Estimated by a model fitted to DFT

crystal & method & remark & work of separation [J/m²] \\
\hline
hexagonal LaCu₂(101̄0)/orthorhombic BaH₂(100) & surrogate r2SCAN+rVV10 & this method failed a lab check: work of separation & 1.4 \\
cubic HoRh(111)/rhombohedral GeSb₂Te₄(0001) & surrogate r2SCAN+rVV10 & this method failed a lab check: work of separation & 1.99 \\
cubic ZrC(100)/orthorhombic Rb₂PtS₂(001) & surrogate r2SCAN+rVV10 & this method failed a lab check: work of separation & 0.38 \\
Be(0001) on LiF(001) (rock salt structure) & surrogate r2SCAN+rVV10 & this method failed a lab check: a work of adhesion's change between two substrates & 0.33 \\
P4/mmm MnIr(101) on Pnnm CrB4(001) & surrogate r2SCAN+rVV10 & - & 4.51 \\
P63/mmc WB2(0001) on Pbam Ru5Si3(010) & surrogate r2SCAN+rVV10 & - & 5.43 \\
P-3m1 Rb2PtC2(11-20) on F-43m ZnS(110) & surrogate r2SCAN+rVV10 & - & 0.68 \\
tetragonal Mo₅Si₃(100)/cubic MgAg(110) & surrogate r2SCAN+rVV10 & - & 2.68 \\
Pa-3 SrN2O6(111) on Pnma GdGaO3(110) & surrogate r2SCAN+rVV10 & - & 1.04 \\
cubic TbZn(100)/cubic ZnAl₂O₄(100) & surrogate r2SCAN+rVV10 & this method failed a lab check: work of separation & 3.51 \\
tetragonal HfH₂(101)/trigonal CaCd₂Sb₂(101̄1) & surrogate r2SCAN+rVV10 & this method failed a lab check: work of separation & 0.89 \\
P63/mmc Re(0001) on Pnma NdRhO3(001) & surrogate r2SCAN+rVV10 & this method failed a lab check: work of separation & 3.27 \\
Al(111) on SrO-ended SrTiO3(001) (cubic perovskite structure) & surrogate r2SCAN+rVV10 & this method failed a lab check: a work of adhesion's change between two substrates & 1.13 \\
P213 CoSi(100) on P63/mmc Re(10-11) & surrogate r2SCAN+rVV10 & - & 4.81 \\
orthorhombic SrCaSi(001)/monoclinic LaNbO₄(010) & surrogate r2SCAN+rVV10 & - & 0.74 \\
film of Ce(111) on RhSi(110) & surrogate r2SCAN+rVV10 & this method has passed no lab check, and failed one on pairs that react & 3.15 \\